Machine-learning estimates for real and hypothetical materials (not simulated directly):

| compound | symmetry | functional | electron effective mass [m_e] |
|---|---|---|---|
| Zn4In6Se13 | I-43m | ML-r²SCAN | 0.15 |
| Na2PdF8 | P2_1/c | ML-r²SCAN | 20 |
| Ba4OF6 | P6_3mc | ML-r²SCAN | 0.6 |
| H34C31S3N6 | P1 | ML-r2SCAN+rVV10 | 8 |
| K4RbSc2Cr7Se16 | P2/m | ML-r²SCAN | 1.3 |
| AgCaRuCl6 | C222 | ML-r2SCAN+U | 10 |
| PHSF2 | P2_1/c | ML-r2SCAN+rVV10 | 1.6 |
| Ba4GeAs4 | Pnnm | ML-r2SCAN+rVV10 | 0.8 |
| C23H16S | P-1 | ML-r2SCAN+rVV10 | 5 |
| Sr3Ti8Fe4HgO24 | P1 | ML-r2SCAN+U | 4 |
| C20H18N2O2Mo2 | P-1 | ML-r2SCAN+rVV10 | 7 |
| Rb2GdYS4 | P-3m1 | ML-r2SCAN+rVV10 | 0.6 |